A fitted model's guesses for materials that may not exist (not calculations):

| crystal | theory | remark | ideal work of separation [J/m^2] |
|---|---|---|---|
| cubic CrN (100)/cubic Si (111), coincidence cell 3 | ML-r2SCAN+rVV10 | this method failed a lab check | 2.00 |
| C2/c Y2GeO5(110) on C2/m ZnV2O6(10-1) | ML-r2SCAN+rVV10 | this method failed a lab check | 1.18 |
| rhombohedral B₆P (101̄1)/tetragonal Ga₂AsP (001) [zincblende (100)] | ML-r2SCAN+rVV10 | this method failed a lab check | 2.25 |
| tetragonal MnPt (110)/cubic Cu (111), coincidence cell 3 | ML-r2SCAN+rVV10 | this method failed a lab check | 3.39 |
| tetragonal BaSrTi₂O₆ (110) [perovskite (100)]/orthorhombic AlGaN₂ (010) [wurtzite (10-10)] | ML-r2SCAN+rVV10 | this method failed a lab check | 1.90 |
| rhombohedral GaF₃ (101̄4)/SiC (110) (F4̄3m) | ML-r2SCAN+rVV10 | this method failed a lab check | 2.47 |
| cubic CdS (100)/orthorhombic NiSi (001) | ML-r2SCAN+rVV10 | this method failed a lab check | 1.63 |
| Pm-3m Ni3Si(110) on P63mc BeO(10-10) | ML-r2SCAN+rVV10 | this method failed a lab check | 1.42 |
| rhombohedral PdCoO₂ (011̄2)/monoclinic AlNbO₄ (110) | ML-r2SCAN+rVV10 | this method failed a lab check | 1.20 |
| cubic PtAs₂ (110)/hexagonal MoSe₂ (0001) | ML-r2SCAN+rVV10 | this method failed a lab check | 0.35 |
| orthorhombic SrNbO₃ (010)/cubic Si (110), coincidence cell 2 | ML-r2SCAN+rVV10 | this method failed a lab check | 1.94 |
| Fm-3m Pt(100) on P-3m1 MgO2H2(0001) | ML-r2SCAN+rVV10 | this method failed a lab check | 0.50 |
| trigonal NiTe₂ (0001)/cubic CaF₂ (111) | ML-r2SCAN+rVV10 | this method failed a lab check | 0.26 |
| monoclinic MgV₂O₆ (001)/orthorhombic InVO₄ (010) | ML-r2SCAN+rVV10 | this method failed a lab check | 0.91 |
| cubic Na (100)/tetragonal ZrO₂ (001) | ML-r2SCAN+rVV10 | this method failed a lab check | 0.63 |
| orthorhombic WTe₂ (001)/tetragonal AgLaOS (001) | ML-r2SCAN+rVV10 | this method failed a lab check | 0.74 |
| tetragonal CuAl₂ (101)/cubic YN (100) | ML-r2SCAN+rVV10 | this method failed a lab check | 1.63 |
| orthorhombic PdP₂O₆ (010)/hexagonal MoTe₂ (0001) | ML-r2SCAN+rVV10 | this method failed a lab check | 0.30 |
| P4/mmm CoPt(101) on Cmcm ZrTe5(010) | ML-r2SCAN+rVV10 | this method failed a lab check | 1.12 |
| Pnnm RuSb2(010) on R-3m YOF(0001) | ML-r2SCAN+rVV10 | this method failed a lab check | 0.28 |
| tetragonal SnO (001)/cubic InAs (110) | ML-r2SCAN+rVV10 | this method failed a lab check | 0.33 |
| orthorhombic Ag₃Sn (001)/rhombohedral AgScO₂ (011̄2) | ML-r2SCAN+rVV10 | this method failed a lab check | 0.88 |
| rhombohedral LaAlO₃ (101̄4)/tetragonal CuGaS₂ (110), coincidence cell 2 | ML-r2SCAN+rVV10 | this method failed a lab check | 1.36 |
| orthorhombic OsP₂ (101)/tetragonal CuGaS₂ (101) | ML-r2SCAN+rVV10 | this method failed a lab check | 1.38 |